Approximate values: calculated results with some random noise added.

The approximate r2SCAN (Ansatz, unrelaxed) functional places the shift of the electron barrier for B substituting for Si in plane 4 (site 4, 4 Si neighbors) at the a-Ti₀.₃₃Si₀.₆₇/Si interface, sample 4 at about 0.8 eV.
In the approximate r2SCAN (VASP, relaxed, cells: 2) description of substitutional P on Si site 4 (1 Ti and 4 Si neighbors) in layer 2 of the a-Ti₀.₃₃Si₀.₆₇/Si interface (sample 2), the segregation energy from the bulk is about -0.4 eV.
This section concerns Cs₂TeBr₆(111) (Fm3̄m) on top of Ge₂Sb₂Te₅(0001) (P3̄m1), whose valence offset (film less substrate) in approximate r2SCAN+rVV10 with HSE06 band edges is -2.0 eV.
System: diffusion of W-site Ni via W vacancies in tungsten (W) (Im3̄m, #229, bcc); functional: approximate DFT-r2SCAN; migration barrier (in all three dimensions): about 2.0 eV.
Approximate DFT-r2SCAN energy relative to the main interface site (in place of Ge, in the third atomic layer of Ge) for Sn substituting for Ge or Si at the interface between Si₀.₅Ge₀.₅ and the Ge(001) substrate (1.55 x 10^14 cm^-2) (remark: the alloy is an ordered stand-in): 0.0 eV.
Q: What is the approximate DFT-HSE06 migration barrier (within the (0 0 1) plane) for diffusion of interstitial Ga in tungsten disulphide (WS₂) (P6₃/mmc, #194, bulk 2H, q = +1) (remark: r2SCAN's barrier changed by -0.15 eV from the smaller supercell to the larger, so it may not be converged in the cell's size)? A: about 1.79 eV.
According to approximate DFT-HSE06, the binding energy (positive if they attract) (Fermi level at the conduction band's bottom) for the Ca–N complex (Ca_La–N_O) in rhombohedral perovskite LAO equals about -0.26 eV.
We consider As- or P-site S at the In₀.₅Ga₀.₅As-on-InP(001) interface (1.43 x 10^14 cm^-2), for which the approximate DFT-HSE06 partition energy (inside In0.5Ga0.5As less inside InP) is about -0.01 eV.
At the approximate DFT-HSE06 level, the segregation energy (from the interior of Si0.75Ge0.25) for the Si/Si₀.₇₅Ge₀.₂₅(001) heterostructure with Bi replacing an interfacial Ge or Si atom (1.66 x 10^14 cm^-2) (remark: the alloy is an ordered stand-in) is -0.01 eV.
The short answer is that the approximate DFT-HSE06 segregation energy (from the interior of Si0.5Ge0.5) for B in place of Ge or Si at the interface of Si0.5Ge0.5 on Ge(001) (1.55×10¹⁴ per cm²) (remark: the alloy is an ordered stand-in) is about -0.14 eV.
[approximate DFT-r2SCAN] The upper bound on the migration barrier (in all three dimensions) for diffusion of Ti-site Ge via Ti vacancies in titania (TiO₂) (I4₁/amd, #141, anatase, q = -4) (remark: The r2SCAN search in 96 sites also met a path whose top is at only about 2.0 eV) is about 2.58 eV.
Approximate DFT-r2SCAN predicts the segregation energy (from the interior of In0.5Ga0.5P) for Ga- or In-site Al at the In₀.₅Ga₀.₅P-on-GaAs(001) interface (1.56 x 10^14 cm^-2) to be 0.0 eV.
The table lists the approximate DFT-r2SCAN segregation energy per defect for a Σ11(113) grain boundary in Ir with Cl for its tight atom as about -2.2 eV.
